Values estimated by a neural network.

## C15 YNi2(100) on a cubic Ge(100) substrate
ML-r2SCAN+rVV10 results
remark: this method failed a lab check
work of separation: 3.05 J m⁻²

## AuBa2N (No. 160)
ML-r2SCAN+rVV10 results
conduction-band effective mass: 0.35 m₀

## ML MoS2/VS2
ML-r2SCAN+rVV10 with HSE06 band edges results
remark: this method failed a lab check
n-type SBH: 1.34 eV

## ML ZrNCl/Sn(100)
ML-r2SCAN+rVV10 results
unrelaxed work of adhesion: 0.29 J m⁻²

## amorphous TiO2–GeO2–Nb2O5 (54.2 mol% TiO2, 32.8 mol% GeO2, 13 mol% Nb2O5)
ML-r2SCAN+rVV10 results
remark: a learned potential made the glass
tensile modulus: 83 GPa

## AgAl2Ge4 (C2/m)
ML-r2SCAN results
rigidity modulus: 33.8 GPa

## TiB on 6H-SiC(000-1)
ML-r2SCAN results
interface energy E_int: 1.62 J m⁻²

## SnZrCsF9 (No. 146)
ML-HSE06 results
high-frequency dielectric constant: 2.01

## interface of GaSb with Al0.125In0.875As grown on In0.375Al0.625As(110)
ML-HSE06+SOC results
remark: this method failed a lab check
valence-band offset (GaSb minus In0.875Al0.125As): 0.82 eV

## cubic ZnSe(110) on hexagonal perovskite Ba5Nb4O15(0001)
ML-r2SCAN+rVV10 with HSE06 band edges results
valence-band offset (ZnSe minus Ba5Nb4O15): 0.57 eV

## AgAu4Ga (Imma)
ML-r2SCAN results
ΔEf: -0.06 eV per atom

## dirubidium tungstate (Rb2WO4) (No. 12), N_O
ML-HSE06 results
remark: further charges may be stable
transition level ε(+/0) measured from the VBM: 1.49 eV

## Y2BaTe4 (No. 62), V_Te^0, Te-rich chemical potentials
ML-r2SCAN+rVV10 results
defect formation energy: 3.90 eV

## amorphous Fe30Co46B24
ML-r2SCAN results
remark: a learned potential made the glass; the modulus is about 15% above a fully relaxed glass's
tensile modulus: 188 GPa

## Al2V3Ge (R-3m)
ML-r2SCAN results
ΔEf: -0.28 eV per atom

## Pd4Zn(121) (No. 87)
ML-RPBE results
RPBE adsorption energy of OH: 0.68 eV

## NiSb on Ge(111)
ML-r2SCAN with HSE06 band edges results
remark: this method failed a lab check
n-type SBH: 0.64 eV

## ML MoS2/ZrSiTe
ML-r2SCAN+rVV10 results
unrelaxed work of adhesion: 0.29 J m⁻²

## bilayer of MnAsSe3
ML-r2SCAN+rVV10 results
remark: this method failed a lab check
work of separation: 0.287 J m⁻²

## ScMgZn11 (C2/m)
ML-r2SCAN results
estimated band gap Eg: 0.00 eV

## CaRbAsO4 (No. 63)
ML-r2SCAN results
ΔEf: -2.26 eV per atom

## amorphous Si55Ca26Mo19 oxynitride with 8% N
ML-r2SCAN+rVV10 results
remark: a learned potential made the glass
tensile modulus: 71 GPa

## BeCo on AlGaN2(000-1)
ML-r2SCAN with HSE06 band edges results
remark: this method failed a lab check
n-type SBH: 1.78 eV

## Sb3Nb–HfSiO4 interface
ML-r2SCAN results
remark: a learned potential made the glass; this method failed a lab check
effective gate work function φm,eff: 4.73 eV